| Crystal | Functional | Remark | Volumetric mass density [g cm⁻³] |
|---|---|---|---|
| amorphous Ni42Al33Si25 oxide | ML-r2SCAN+rVV10 | a learned potential made the glass | 3.59 |
| amorphous Nb61Ge28W11 oxide | ML-r2SCAN+rVV10 | a learned potential made the glass | 4.09 |
| Si23.9B6Y5.3O64.8 glass | ML-r2SCAN+rVV10 | a learned potential made the glass | 2.66 |
| melt-quenched amorphous Ge$_{0.65}$Te$_{0.29}$S$_{0.06}$ | ML-r2SCAN+rVV10 | a learned potential made the glass | 5.26 |
| melt-quenched amorphous TaSiZrO$_x$N$_y$ (Ta:Si:Zr = 37:33:30, O:N = 67:33) | ML-r2SCAN+rVV10 | a learned potential made the glass | 6.04 |
| a-Au$_{0.41}$Zr$_{0.36}$Ti$_{0.23}$ | ML-r²SCAN | a learned potential made the glass | 10.75 |
| amorphous Si41Ba40Ni19 oxide | ML-r2SCAN+rVV10 | a learned potential made the glass | 4.37 |
| melt-quenched amorphous Ta$_{0.46}$Ti$_{0.28}$Zr$_{0.26}$O$_{2.23}$ | ML-r2SCAN+rVV10 | a learned potential made the glass | 6.30 |
| melt-quenched amorphous W$_{0.79}$Mg$_{0.11}$Si$_{0.1}$O$_{2.68}$ | ML-r2SCAN+rVV10 | a learned potential made the glass | 5.07 |
| amorphous Si31In6Ti34S29 | ML-r2SCAN+rVV10 | a learned potential made the glass | 3.91 |
| amorphous Si70B30 oxynitride with 39% N | ML-r2SCAN+rVV10 | a learned potential made the glass | 2.38 |
| melt-quenched amorphous W$_{0.7}$B$_{0.23}$Hf$_{0.07}$O$_{2.585}$ | ML-r2SCAN+rVV10 | a learned potential made the glass | 5.03 |
| melt-quenched amorphous Ge$_{0.31}$Sb$_{0.16}$Te$_{0.11}$S$_{0.42}$ | ML-r2SCAN+rVV10 | a learned potential made the glass | 4.23 |
| melt-quenched amorphous Ta$_{0.79}$N$_{0.21}$ | ML-r²SCAN | a learned potential made the glass | 15.37 |
| melt-quenched amorphous Sn$_{0.1}$Ge$_{0.23}$Se$_{0.67}$ | ML-r2SCAN+rVV10 | a learned potential made the glass | 4.41 |
| melt-quenched amorphous Pb$_{0.61}$Hf$_{0.34}$Zr$_{0.05}$O$_{1.39}$ | ML-r2SCAN+rVV10 | a learned potential made the glass | 8.46 |